These calculated values have been blurred a little, so none is exact

1. m-HfO2, Ti_{Hf}-Lu_{Hf}: approximate HSE06 hybrid DFT acceptor level (0/−1) below Ec 5.6 eV
2. ZB GaAs, H_{i}-As_{Ga}: approximate HSE06 hybrid DFT transition level (+1/−1) below Ec 0.32 eV